Sc2AlB2 [P-6m2] by ML-DFT (r2SCAN) -> Drude plasma energy ħΩ_p 4.61 eV
Sn$_{2}$PdNi$_{3}$ [#26] by ML-DFT (r2SCAN) -> Drude plasma energy ħΩ_p 3.56 eV
Sn$_{2}$Pt$_{3}$Zn [#107] by ML-DFT (r2SCAN) -> Drude plasma energy ħΩ_p 5.22 eV
AgAu6Al2 [P-62m] by ML-DFT (r2SCAN) -> Drude plasma energy ħΩ_p 6.33 eV
Mg$_{6}$La$_{2}$Ge$_{3}$ [#189] by ML-DFT (r2SCAN) -> Drude plasma energy ħΩ_p 1.34 eV
IrInRaO$_{6}$ [#149] by ML-DFT (r2SCAN) -> Drude plasma energy ħΩ_p 0.70 eV
Mg5Si4Ag [P4/mmm] by ML-DFT (r2SCAN) -> Drude plasma energy ħΩ_p 7.72 eV
ZnSc$_{3}$N [#167] by ML-DFT (r2SCAN) -> Drude plasma energy ħΩ_p 0.69 eV
Ga$_{4}$CuY [#63] by ML-DFT (r2SCAN) -> Drude plasma energy ħΩ_p 4.82 eV
ZrAg3Pt [P21/m] by ML-DFT (r2SCAN) -> Drude plasma energy ħΩ_p 3.64 eV
Sn$_{2}$Co$_{16}$Rb [#63] by ML-DFT (r2SCAN) -> Drude plasma energy ħΩ_p 3.54 eV
GaFeB$_{2}$W [#59] by ML-r2SCAN, from the Fermi surface -> mean plasma energy ħω_p 2.75 eV